According to ML-HSE06+SOC, indium phosphide/zinc telluride, pseudomorphic on CdTe(001) (remark: this method failed a lab check) has a VBO (InP relative to ZnTe) of -0.1 eV.